Estimates for ideal, clean interfaces

Within ML-estimated r2SCAN+rVV10, a film of hexagonal magnesium(0001) on orthorhombic Sr2PdO3(001) (remark: this method failed a lab check: work of separation) is found to have a work of separation of 0.97 J/m².
a film of anti-ThCr2Si2-type Gd2BiO2(001) on orthorhombic La3TaO7(001) was studied in ML-estimated r2SCAN+rVV10 (remark: this method failed a lab check: work of separation), where its work of separation equals 2.05 J/m².
Within ML-estimated r2SCAN+rVV10, TiAl(101) on KBr(110) (rock salt structure) (remark: this method failed a lab check: a work of adhesion's change between two substrates) is found to have a work of separation of 0.43 J/m².
a film of face-centered cubic gold(111) on orthorhombic Ru4Si3(010) was studied in ML-estimated r2SCAN+rVV10, where its work of separation equals 2.73 J/m².
Within ML-estimated r2SCAN+rVV10, a film of hexagonal molybdenum phosphide (10-11) on monoclinic zirconium trisulfide (001) (remark: this method failed a lab check: work of separation) is found to have a work of separation of 1.25 J/m².
Within ML-estimated r2SCAN+rVV10, Pm-3n W(100) on R-3c AlF3(01-12) (remark: this method failed a lab check: work of separation) is found to have a work of separation of 0.91 J/m².
layered boron nitride-type boron nitride (0001) with an antimony(0001) overlayer was studied in ML-estimated r2SCAN+rVV10 (remark: this method failed its lab check), where its work of separation equals 0.24 J/m².
P-62m SrP(10-10) on P4/nmm LaCuOS(001) was studied in ML-estimated r2SCAN+rVV10, where its work of separation equals 1.8 J/m².
a film of bixbyite lutetium oxide (110) on cubic beryllium selenide (110) was studied in ML-estimated r2SCAN+rVV10, where its work of separation equals 1.89 J/m².
Within ML-estimated r2SCAN+rVV10, Pnma ZrGe(010) on I4/mmm Pt2Si(101) is found to have a work of separation of 2.92 J/m².
β-silicon nitride-type silicon nitride (10−10) with a thallium(0001) overlayer was studied in ML-estimated r2SCAN+rVV10 (remark: this method failed its lab check), where its work of separation equals 0.81 J/m².
Within ML-estimated r2SCAN+rVV10, a film of full-Heusler Co2FeGa(100) on antiferroelectric lead zirconate (001) (remark: this method failed a lab check: work of separation) is found to have a work of separation of 2.28 J/m².